Approximate values from a learned model for real and hypothetical materials:

| Formula | Space group | Theory | Permittivity at 633 nm (ε1) |
|---|---|---|---|
| lanthanum nickel gallium phosphide (La2Ni4GaP3) | P-4m2 | ML-r2SCAN meta-GGA | 3.7 |
| La2Ir2Si2Re | C2/m | ML-r2SCAN meta-GGA | 7.2 |
| Ba2SbS3 | P-3m1 | ML-r²SCAN+rVV10 | 4.4 |
| intermetallic Ag6GaAl2 | C2/m | ML-r2SCAN meta-GGA | -14.9 |